Estimates, from a fitted model

# ML-estimated average volume per atom [Å³]; ML-estimated heat of formation [eV/atom]; ML-estimated bulk modulus [GPa]; ML-estimated thermal conductivity [W/(m K)]; ML-estimated highest phonon frequency [cm-1]
AsRhO₄ = 11.08 -1.19 126 12 855
Li₂Y₅In₃.₆Zn₅.₄ = 21.8 -0.51 63 16 282
ReSi₇H₅Cl₂O₂ = 17.42 -0.61 21.4 3.1 2097
Zn₃WN₄ = 12.40 -0.37 154 11 877
Ce₃Mn₂N₆ = 12.86 -1.37 163 6.1 686
Sr₃SiS₄Cl₂ = 25.0 -2.11 42.1 1.0 583
KPPbO₄ = 15.51 -2.23 36.3 1.4 1045
MoP₂H₈Se₄ = 15.59 -0.18 13.7 2.2 2330